Learned estimates of DFT results:

Q: What does ML-RPBE give for the (001) surface of monoclinic MgNdO2 in P2_1/m?
A: The RPBE-calculated hydrogen adsorption energy ΔE_H* is -0.7 eV.

Task: estimate the ML model of the study of adsorption in HSE06 (starting from r2SCAN's structures) result for the (101) surface of HgZrO3 in P21/m.
Answer: HSE06 adsorption energy of OH 2.2 eV

Task: estimate the ML-BEEF-vdW, on RPBE's structures result for the (10-10) surface of trigonal ScZrSiC in P-3m1.
Answer: adsorption energy ΔE_ads of OH calculated with the BEEF-vdW functional -1.8 eV

Q: What does ML-r²SCAN give for the (103) surface of tetragonal Ni10Ca2Sr3As10 in I4/mmm?
A: The r²SCAN adsorption energy of F is -1.6 eV.

Q: What does an ML model of the study of adsorption in HSE06+D4 (starting from r2SCAN's structures) give for the (410) surface of orthorhombic ScBiTe3 in Pnma?
A: The oxygen adsorption energy E_ads at the HSE06-D4 level is 0.4 eV.

Q: What does an ML model of the study of adsorption in HSE06 (starting from r2SCAN's structures) give for the (121) surface of orthorhombic PtCoNaO4 in Imma?
A: The HSE06 adsorption energy of CO is -2.0 eV.

Q: What does ML-RPBE give for the (001) surface of orthorhombic CoY3 in Pnma?
A: The RPBE-calculated hydrogen adsorption energy ΔE_H* is -0.9 eV.

Task: estimate the ML-RPBE result for the (001) surface of tetragonal Zn3Ca5 in I4/mcm.
Answer: RPBE-calculated nitrogen adsorption energy ΔE_N* -1.0 eV

Task: estimate the ML-RPBE result for the (001) surface of tetragonal ZnCd2MgTe4 in P-4m2.
Answer: RPBE-calculated sulfur adsorption energy ΔE_S* 0.8 eV

Q: What does an ML model of the study of adsorption in HSE06 (starting from r2SCAN's structures) give for the (112) surface of orthorhombic IrZr3C in Cmcm?
A: The HSE06 adsorption energy of O is -2.9 eV.

Q: What does ML-RPBE give for the (10-10) surface of Ir2ZnSn in P63/mmc?
A: The RPBE-calculated hydrogen adsorption energy ΔE_H* is -0.5 eV.

Q: What does ML-RPBE give for the (001) surface of tetragonal AgRhP in P4/nmm?
A: The RPBE-calculated carbon adsorption energy ΔE_C* is 4.0 eV.

Task: estimate the ML-RPBE result for the (103) surface of tetragonal Ga2NiMn in P4/mmm.
Answer: OH adsorption energy (RPBE) -0.1 eV

Q: What does an ML model of the study of adsorption in HSE06+D4 (starting from r2SCAN's structures) give for the (111) surface of cubic SnZn6Th in Fm-3m?
A: The hydrogen adsorption energy E_ads at the HSE06-D4 level is -0.3 eV.

Q: What does ML-r²SCAN give for the (01-12) surface of rhombohedral P2S3 in R-3m?
A: The r2SCAN Ead(CO) is -0.2 eV.

Q: What does ML-RPBE give for the (210) surface of MgMnSi in Pnma?
A: The RPBE-calculated hydrogen adsorption energy ΔE_H* is -0.4 eV.